formula, method, remark, electron barrier [eV]
NbAl₃–AlN(0001) interface, ML-r2SCAN with HSE06 band edges, this method failed a lab check, 2.9
ScGa₃–BAs(001) interface, ML-r2SCAN with HSE06 band edges, this method failed a lab check, 1.0
BaSi₆–β-Ga₂O₃(100) interface, ML-r2SCAN with HSE06 band edges, this method failed a lab check, 0.0
Ni2B on β-Ga2O3(001), ML-r2SCAN with HSE06 band edges, this method failed a lab check, 0.6
BeCu–diamond(110) interface, ML-r2SCAN with HSE06 band edges, this method failed a lab check, 4.4
Ta₃B₄–GaAs(110) interface, ML-r2SCAN with HSE06 band edges, this method failed a lab check, 0.5
Ru₂B₃–β-Ga₂O₃(010) interface, ML-r2SCAN with HSE06 band edges, this method failed a lab check, 0.5
Cu₂Sb–3C-SiC(001) interface, ML-r2SCAN with HSE06 band edges, this method failed a lab check, 0.4
LaRh₂–α-Ga₂O₃(0001) interface, ML-r2SCAN with HSE06 band edges, this method failed a lab check, 0.4
Zr₃Ga₂–H-terminated diamond(110) interface, ML-r2SCAN with HSE06 band edges, this method failed a lab check, 4.8
Nb₅Te₄–InAs(110) interface, ML-r2SCAN with HSE06 band edges, this method failed a lab check, -0.4
LaZn4 on GaAs(001), ML-r2SCAN with HSE06 band edges, this method failed a lab check, 0.4
"TaNi₂Ga–Si(001) interface, with segregated As", ML-r2SCAN with HSE06 band edges, this method failed a lab check, 0.4
VB on α-Ga2O3(0001), ML-r2SCAN with HSE06 band edges, this method failed a lab check, 0.0
Pd₅In₃–Si(001) interface, ML-r2SCAN with HSE06 band edges, this method failed a lab check, 0.6
RhSn–AlGaN₂(000-1) interface, ML-r2SCAN with HSE06 band edges, this method failed a lab check, 2.6